Estimates, from a fitted model

For each compound: ML-estimated optical dielectric constant; ML-estimated dielectric constant
K2Mg2RhF9, 2.01 5.4
BaCr2S4, 7.1 12.4
Al0.12Ga0.38In0.425Zr0.075P, 9.1 12.6
Hf0.67Y0.33O1.9, 4.22 20.0
BaLi2O2, 3.42 17.7
Be3CoAs3, 14.3 17.8
MnS2O4, 3.06 7.0
Al0.12Ga0.38In0.5As, 11.0 13.7
Sr9PrN7, 5.6 19.6
In0.95Al0.05P, 9.2 12.4
Yb0.95Cr0.05F3, 2.36 10.2
Pb1.83Mg0.44Nb1.56O6.39, 5.7 89
HgTl2O4, 6.4 15.1
YPd3F15, 2.99 5.00
cubic Cr2BeS4 (Fd-3m, #227), 7.6 10.1
CdCo2O4, 5.8 10.3
Fe0.86Cu0.14Cr2S4, 12.0 20.2
Fe0.92Cu0.08Cr2S4, 11.8 21.0
Cs0.04Rb0.96I, 2.60 4.81
Mg0.02Zn0.98O, 3.69 8.1
rhombohedral ZrPCl (R-3m, #166), 7.2 17.8
Ti4Sb2HO12, 5.1 46.6
cubic Ca3SbCl3 (Pm-3m, #221), 4.28 9.0
Ba3In2As4, 9.8 18.5
Cr0.0455Ir0.8645Se2, 16.4 18.4
RbLi9Cr3F19, 2.02 6.0
Mg3Fe2Se5, 6.2 11.9
CaTmTiNbO7, 4.76 36.8
CaMnF4, 2.07 8.1
FeCu3Ti4O12, 6.3 68
ZnIn4As4S, 10.3 13.9